Output of a DFT surrogate:

Formula; Theory; Result
F-43m BAs(110) on Pm-3m BaZrO3(100); ML-r2SCAN+rVV10 with HSE06 band edges; VBM of BAs relative to BaZrO3 2.06 eV
P3121 BaZnO2(01-12) deposited on P31c Si3N4(10-10); ML-r2SCAN+rVV10 with HSE06 band edges; VBM of BaZnO2 relative to Si3N4 -0.77 eV
I41/amd YVO4(100) deposited on Fm-3m NaF(100); ML-r2SCAN+rVV10 with HSE06 band edges; VBM of YVO4 relative to NaF 1.49 eV
P-3m1 SrMg2N2(10-11) deposited on I41/a SrWO4(001); ML-r2SCAN+rVV10 with HSE06 band edges; VBM of SrMg2N2 relative to SrWO4 4.26 eV